1. In0.5625Ga0.4375As/In0.3125Al0.375Ga0.3125As0.5Sb0.5 on In0.25Al0.75As(001): ML-HSE06 + SOC (remark: this method failed a lab check) valence band offset E_v(first layer) − E_v(second layer) -0.38 eV
2. GaAs/In0.25Al0.75P on In0.25Al0.75P(001): ML-HSE06 + SOC (remark: this method failed a lab check) valence band offset E_v(first layer) − E_v(second layer) 0.99 eV
3. interface of CdS with InGaAs (In fraction 0.25) on a (001) InP substrate: ML-HSE06 + SOC (remark: this method failed a lab check) valence band offset E_v(first layer) − E_v(second layer) -1.44 eV
4. interface of SiGe (Ge fraction 0.75) with GaPSb (Sb fraction 0.6875) on a (001) Si0.59375Ge0.40625 substrate: ML-HSE06 + SOC (remark: this method failed a lab check) valence band offset E_v(first layer) − E_v(second layer) -0.40 eV
5. Al0.25Ga0.75As/AlP on GaAs(001): ML-HSE06 + SOC (remark: this method failed a lab check) valence band offset E_v(first layer) − E_v(second layer) 0.79 eV
6. Hg0.3125Cd0.6875Se/Zn0.1875Cd0.8125Se0.375Te0.625 on GaSb(001): ML-HSE06 + SOC (remark: this method failed a lab check) valence band offset E_v(first layer) − E_v(second layer) -0.44 eV
7. interface of Zn0.4375Cd0.375Mg0.1875S0.1875Te0.8125 with MgSeTe (Te fraction 0.5625) on a (001) ZnTe substrate: ML-HSE06 + SOC (remark: this method failed a lab check) valence band offset E_v(first layer) − E_v(second layer) 0.65 eV
8. In0.6875Al0.0625Ga0.25As0.6875P0.3125/InAs0.8125P0.1875 on GaSb(001): ML-HSE06 + SOC (remark: this method failed a lab check) valence band offset E_v(first layer) − E_v(second layer) 0.07 eV
9. interface of InAs with CdSSe (Se fraction 0.375) on a (110) MgSe substrate: ML-HSE06 + SOC (remark: this method failed a lab check) valence band offset E_v(first layer) − E_v(second layer) 1.27 eV
10. interface of ZnSe with AlGaAs (Al fraction 0.125) on a (001) In0.625Al0.375As substrate: ML-HSE06 + SOC (remark: this method failed a lab check) valence band offset E_v(first layer) − E_v(second layer) -0.82 eV
11. interface of GaAsSb (Sb fraction 0.8125) with In0.1875Al0.8125As0.4375Sb0.5625 on a (001) In0.75Al0.25As substrate: ML-HSE06 + SOC (remark: this method failed a lab check) valence band offset E_v(first layer) − E_v(second layer) 0.53 eV
12. interface of InAsSb (Sb fraction 0.0625) with GaAsSb (Sb fraction 0.6875) on a (110) In0.0125Al0.9875As substrate: ML-HSE06 + SOC (remark: this method failed a lab check) valence band offset E_v(first layer) − E_v(second layer) -0.32 eV
13. In0.25Ga0.75As/In0.4375Al0.4375Ga0.125As on In0.0625Ga0.9375As(001): ML-HSE06 + SOC (remark: this method failed a lab check) valence band offset E_v(first layer) − E_v(second layer) 0.19 eV
14. interface of In0.5Al0.5As0.5625Sb0.4375 with InGaP (In fraction 0.9375) on a (001) MgSe0.375Te0.625 substrate: ML-HSE06 + SOC (remark: this method failed a lab check) valence band offset E_v(first layer) − E_v(second layer) 0.30 eV
15. Al0.625Ga0.375As0.8125Sb0.1875/MgSe on GaAs(110): ML-HSE06 + SOC (remark: this method failed a lab check) valence band offset E_v(first layer) − E_v(second layer) 1.98 eV
16. interface of MgSe with InAlAs (In fraction 0.0625) on a (001) In0.25Al0.75As substrate: ML-HSE06 + SOC (remark: this method failed a lab check) valence band offset E_v(first layer) − E_v(second layer) -1.51 eV
17. interface of Al0.875Ga0.125P0.6875Sb0.3125 with GaAs on a (001) GaP substrate: ML-HSE06 + SOC (remark: this method failed a lab check) valence band offset E_v(first layer) − E_v(second layer) -0.09 eV
18. InP/Al0.5625Ga0.4375As0.625Sb0.375 on InP(110): ML-HSE06 + SOC (remark: this method failed a lab check) valence band offset E_v(first layer) − E_v(second layer) -0.57 eV
19. interface of AlSb with InAlP (In fraction 0.6875) on a (110) InAs substrate: ML-HSE06 + SOC (remark: this method failed a lab check) valence band offset E_v(first layer) − E_v(second layer) 0.59 eV
20. interface of GaAs with SiGe (Ge fraction 0.53125) on a (001) GaAs substrate: ML-HSE06 + SOC (remark: this method failed a lab check) valence band offset E_v(first layer) − E_v(second layer) -0.22 eV
21. In0.5625Ga0.4375P/In0.1875Ga0.8125As0.6875P0.3125 on GaAs(001): ML-HSE06 + SOC (remark: this method failed a lab check) valence band offset E_v(first layer) − E_v(second layer) -0.35 eV
22. interface of ZnCdSe (Zn fraction 0.875) with GaAs on a (001) GaAs substrate: ML-HSE06 + SOC (remark: this method failed a lab check) valence band offset E_v(first layer) − E_v(second layer) -0.85 eV
23. interface of AlAsP (P fraction 0.6875) with AlAsP (P fraction 0.75) on a (001) In0.875Al0.125P substrate: ML-HSE06 + SOC (remark: this method failed a lab check) valence band offset E_v(first layer) − E_v(second layer) 0.02 eV
24. interface of In0.75Ga0.25As0.8125Sb0.1875 with AlAsP (P fraction 0.9375) on a (001) GaSb substrate: ML-HSE06 + SOC (remark: this method failed a lab check) valence band offset E_v(first layer) − E_v(second layer) 0.53 eV